Within ML-r2SCAN, rhombohedral Te₃TiZn [R3̄] is found to have a polaron-renormalized hole effective mass of 0.49 m0. Within ML-r²SCAN+rVV10 and r²SCAN, tetragonal CoCu$_2$GeTe$_4$ [I$\bar{4}$2m, No. 121] is found to have a polaron-renormalized hole effective mass of 0.42 m0. orthorhombic UHgO$_4$ [Cmmm, No. 65] was studied in ML-r2SCAN, where its polaron-renormalized hole effective mass equals 4.5 m0. monoclinic ThBaS$_4$ [P2$_1$, No. 4] was studied in ML-r²SCAN+rVV10 and r²SCAN, where its polaron-renormalized hole effective mass equals 1.90 m0. Within ML-r2SCAN, tetragonal YPSe$_4$ [I4$_1$/acd, No. 142] is found to have a polaron-renormalized hole effective mass of 1.46 m0. BaZnSe2 [Pmn21] was studied in ML-r2SCAN, where its polaron-renormalized hole effective mass equals 1.10 m0. Within ML-r2SCAN, monoclinic SrAgAsRu$_2$PtO$_9$ [C2/c, No. 15] is found to have a polaron-renormalized hole effective mass of 4.1 m0. Within ML-r2SCAN, ErCuNa2O8 [P-1] is found to have a polaron-renormalized hole effective mass of 9.6 m0. tetragonal In$_2$Nd$_2$RaO$_7$ [P4$_2$/mnm, No. 136] was studied in ML-r2SCAN, where its polaron-renormalized hole effective mass equals 3.8 m0. triclinic ZnRbBP$_2$O$_8$ [P$\bar{1}$, No. 2] was studied in ML-r2SCAN, where its polaron-renormalized hole effective mass equals 18.0 m0. Within ML-r2SCAN, monoclinic Tl$_2$YCeP$_4$S$_{12}$ [C2/m, No. 12] is found to have a polaron-renormalized hole effective mass of 9.6 m0. P2TeS6 [R3m] was studied in ML-r²SCAN+rVV10 and r²SCAN, where its polaron-renormalized hole effective mass equals 2.73 m0. Within ML-r2SCAN, Ga2Sn2S7 [Fd-3m] is found to have a polaron-renormalized hole effective mass of 1.86 m0. trigonal ordered MgTe$_{0.5}$Se$_{0.5}$ [P321, No. 150] was studied in ML-r²SCAN+rVV10 and r²SCAN, where its polaron-renormalized hole effective mass equals 1.25 m0. Within ML-r2SCAN, monoclinic MgLaLiSe$_3$ [C2/c, No. 15] is found to have a polaron-renormalized hole effective mass of 1.21 m0. Within ML-r2SCAN, ZnGa2SeS3 [P1] is found to have a polaron-renormalized hole effective mass of 0.87 m0. monoclinic ordered Zn$_{0.5}$Cd$_{0.5}$GaAsSe [P2$_1$/m, No. 11] was studied in ML-r2SCAN, where its polaron-renormalized hole effective mass equals 0.39 m0. Within ML-r2SCAN, orthorhombic TaMg$_2$LaN$_4$ [Pmn2$_1$, No. 31] is found to have a polaron-renormalized hole effective mass of 3.50 m0. tetragonal ZnBeSi$_2$As$_4$ [I$\bar{4}$, No. 82] was studied in ML-r2SCAN, where its polaron-renormalized hole effective mass equals 0.335 m0. tetragonal AlAgGeTe$_4$ [I$\bar{4}$, No. 82] was studied in ML-r²SCAN+rVV10 and r²SCAN, where its polaron-renormalized hole effective mass equals 0.42 m0. monoclinic Fe$_2$Be$_3$Na$_3$As$_{11}$ [C2, No. 5] was studied in ML-r2SCAN, where its polaron-renormalized hole effective mass equals 1.63 m0. Within ML-r2SCAN, monoclinic Be$_2$SiON$_2$ [C2/m, No. 12] is found to have a polaron-renormalized hole effective mass of 2.23 m0. Within ML-r2SCAN, orthorhombic ZnDy$_2$O$_4$ [Pnma, No. 62] is found to have a polaron-renormalized hole effective mass of 6.3 m0. monoclinic CoOI$_2$ [C2, No. 5] was studied in ML-r²SCAN+rVV10 and r²SCAN, where its polaron-renormalized hole effective mass equals 1.04 m0. ZrGa2SnN4 [P-1] was studied in ML-r2SCAN, where its polaron-renormalized hole effective mass equals 1.23 m0. Pr2ThS5 [Pnma] was studied in ML-r²SCAN+rVV10 and r²SCAN, where its polaron-renormalized hole effective mass equals 0.94 m0. orthorhombic AlMgYSe$_4$ [Imma, No. 74] was studied in ML-r²SCAN+rVV10 and r²SCAN, where its polaron-renormalized hole effective mass equals 1.21 m0. Within ML-r²SCAN+rVV10 and r²SCAN, triclinic Te$_3$SO$_8$ [P$\bar{1}$, No. 2] is found to have a polaron-renormalized hole effective mass of 7.0 m0. Within ML-r2SCAN, trigonal Au$_2$Ga$_2$ThN$_6$ [P3$_1$, No. 144] is found to have a polaron-renormalized hole effective mass of 2.01 m0. Cs5Bi3 [I4/m] was studied in ML-r²SCAN+rVV10 and r²SCAN, where its polaron-renormalized hole effective mass equals 2.95 m0. monoclinic Sr$_5$CaS$_6$ [C2/m, No. 12] was studied in ML-r²SCAN+rVV10 and r²SCAN, where its polaron-renormalized hole effective mass equals 1.45 m0. orthorhombic La$_4$O$_4$Se$_2$S [Amm2, No. 38] was studied in ML-r2SCAN, where its polaron-renormalized hole effective mass equals 1.99 m0.